Task: estimate the ML-r²SCAN result for the largely disordered Sr/Al2O3 interface (remark: a learned potential made the glass; this method failed a lab check).
Answer: gate electrode EWF 3.2 eV

Task: estimate the ML-r²SCAN result for the largely disordered RuY/ZrO2 interface (remark: a learned potential made the glass; this method failed a lab check).
Answer: gate electrode EWF 3.5 eV

Task: estimate the ML-r²SCAN result for the largely disordered MoTl/Al2O3 interface (remark: a learned potential made the glass; this method failed a lab check).
Answer: gate electrode EWF 4.0 eV

Q: What does ML-r²SCAN give for the W3Tl/ZrO2 interface, with 2 interfacial O atoms per nm² (remark: a learned potential made the glass; this method failed a lab check)?
A: The gate electrode EWF is 4.3 eV.